# Neural-network predictions for possibly hypothetical materials

We ran an ML model of the study of a defect (r2SCAN, against HSE06's band edges) on the hydrogen interstitial (H_i) in AlNbO4 (aluminum niobate) in Pnna (remark: further charges may be stable) and found that its ΔEf of the defect at midgap under optimal growth conditions for its formation is 0.00 eV.

When a Rh2O3(II)-type indium oxide(010) slab (from the bulk band edges) is calculated with ML-r2SCAN, the ionization potential is 7.20 eV.

When Sn2CdGeSe4 in R3m is calculated with ML-r2SCAN and r2SCAN+rVV10, the static k value is 85.

When a Ge3Mo2O9(001) slab in P21/m is calculated with an ML model of the study of adsorption in HSE06+D4 (starting from r2SCAN's structures), the CO adsorption energy (HSE06+D4) is -0.80 eV.

We ran ML-PBEsol on Au6Pd3Sn5Cd4 in C2/m and found that its shear modulus is 23.8 GPa.

We ran ML-r2SCAN on PtCs2H4 in P42/mnm (remark: without LO-TO splitting) and found that its highest-frequency Γ mode without LO–TO splitting is 2055 cm^-1.

We ran ML-r2SCAN on TiIr on a Cd2SeTe(110) substrate and found that its interfacial energy is 0.68 J m-2.

When Cu3In2Al3Y8 in C2/c is calculated with ML-r2SCAN, the heat of formation is -0.42 eV/atom.

We ran ML-PBEsol on Gd2Ba3O6 in P-1 and found that its predicted energy gap is 2.58 eV.

When melt-quenched amorphous AsSbTe (atomic ratio As:Sb:Te = 29:5:66) is calculated with an ML model of a learned potential, the density ρ is 5.62 g/cm^3.

We ran ML-r2SCAN on SnCuRh2 in Fm-3m and found that its predicted energy gap is 0.00 eV.

We ran ML-r2SCAN on melt-quenched amorphous Si22.1Mg9Sc6.4O62.6 (remark: a learned potential made the glass) and found that its formation energy per atom is -3.04 eV/atom.

We ran ML-r2SCAN+rVV10 with HSE06 band edges on Ir(111)/YAlO3(100) (orthorhombic perovskite type) and found that its n-type Schottky barrier height is 3.83 eV.

When SiO2(101) (P41212) grown on monoclinic BiVO4(11-1), coincidence cell 4 is calculated with ML-r2SCAN+rVV10 with HSE06 band edges, the band offset VBM(SiO2) − VBM(BiVO4) is -1.79 eV.

When In2Ni2O5 in P-3 is calculated with ML-r2SCAN+U (remark: without LO-TO splitting), the highest-frequency Γ mode without LO–TO splitting is 611 cm^-1.

When melt-quenched amorphous Si28B4.3Li3.6O64.2 is calculated with ML-r2SCAN (remark: a learned potential made the glass), the ε(0) is 4.20.